Neural-network predictions for possibly hypothetical materials (not first-principles results)

When AuInY2 (space group #47) is calculated with ML-r2SCAN, the sunlight absorbed by an opaque piece is 44.7 %.
When CFe10Pt6 (space group #123) is calculated with ML-r2SCAN, the sunlight absorbed by an opaque piece is 38.2 %.